Machine-learning estimates, not calculations

{"formula": "4H-SiC", "case": "zirconium hopping between interstitial positions, q=+1", "xc": "ML-predicted r²SCAN", "migration barrier [eV]": 2.47}
{"formula": "monoclinic HfO₂", "case": "indium hopping between interstitial positions, q=+1", "xc": "ML-r²SCAN", "migration barrier [eV]": 2.37}
{"formula": "Si", "case": "silver hopping between interstitial positions, q=0", "xc": "surrogate r²SCAN", "migration barrier [eV]": 0.27}
{"formula": "tetragonal SrTiO₃", "case": "cadmium hopping between interstitial positions, q=+2", "xc": "estimated r²SCAN", "migration barrier [eV]": 0.96}
{"formula": "gallium nitride GaN", "case": "sulfur hopping between interstitial positions, q=-2", "xc": "estimated r²SCAN", "migration barrier [eV]": 1.32}
{"formula": "MoS2", "sg": "P63/mmc", "case": "H migration by the interstitial mechanism, bulk 2H, charge +1", "xc": "surrogate HSE", "migration barrier [eV]": 0.58}
{"formula": "rhombohedral LaAlO₃", "case": "sulfur hopping between interstitial positions, q=+2", "xc": "ML-predicted HSE", "migration barrier [eV]": 1.77}
{"formula": "gallium phosphide GaP", "case": "tungsten hopping between interstitial positions, q=+1", "xc": "ML-r²SCAN", "migration barrier [eV]": 1.13}
{"formula": "GeO2", "sg": "P3121", "case": "W migration by the interstitial mechanism, α-quartz, charge +4", "xc": "ML-estimated r²SCAN", "migration barrier [eV]": 1.53}
{"formula": "zircon-type ZrSiO₄", "case": "barium hopping between interstitial positions, q=+2", "xc": "estimated HSE", "migration barrier [eV]": 0.3}
{"formula": "rutile TiO₂", "case": "fluorine hopping between interstitial positions, q=+1", "xc": "ML-estimated HSE", "migration barrier [eV]": 1.99}
{"formula": "corundum Al₂O₃", "case": "iodine hopping between interstitial positions, q=+3", "xc": "ML-estimated r²SCAN", "migration barrier [eV]": 2.79}
{"formula": "Ge", "case": "molybdenum hopping between interstitial positions, q=+2", "xc": "ML-r²SCAN", "migration barrier [eV]": 1.01}
{"formula": "zinc-blende BAs", "case": "diffusion of boron-site tantalum via boron vacancies, q=-3", "xc": "estimated r²SCAN", "migration barrier [eV]": 3.77}
{"formula": "C", "sg": "Fd-3m", "case": "Fe migration by the interstitial mechanism, diamond-cubic, charge +3", "xc": "estimated r²SCAN", "migration barrier [eV]": 1.89}
{"formula": "zinc selenide ZnSe", "case": "iron hopping between interstitial positions, q=0", "xc": "surrogate r²SCAN", "migration barrier [eV]": 0.51}
{"formula": "tetragonal SnO", "case": "hydrogen hopping between interstitial positions, q=-1", "xc": "estimated r²SCAN", "migration barrier [eV]": 0.59}
{"formula": "garnet Y₃Al₅O₁₂", "case": "diffusion of oxygen-site tellurium via oxygen vacancies, q=-2", "xc": "estimated HSE", "migration barrier [eV]": 4.27}
{"formula": "monoclinic ZrO₂", "case": "chromium hopping between interstitial positions, q=+2", "xc": "surrogate r²SCAN", "migration barrier [eV]": 2.72}
{"formula": "zinc oxide ZnO", "case": "arsenic hopping between interstitial positions, q=+5", "xc": "ML-estimated r²SCAN", "migration barrier [eV]": 1.99}
{"formula": "cadmium telluride CdTe", "case": "tin hopping between interstitial positions, q=0", "xc": "surrogate r²SCAN", "migration barrier [eV]": 0.61}
{"formula": "zinc telluride ZnTe", "case": "germanium hopping between interstitial positions, q=+2", "xc": "estimated HSE", "migration barrier [eV]": 0.97}
{"formula": "gallium antimonide GaSb", "case": "diffusion of gallium-site yttrium via gallium vacancies, q=-1", "xc": "ML-predicted HSE", "migration barrier [eV]": 1.97}
{"formula": "rhombohedral LiTaO₃", "case": "hafnium hopping between interstitial positions, q=+4", "xc": "ML-predicted r²SCAN", "migration barrier [eV]": 3.47}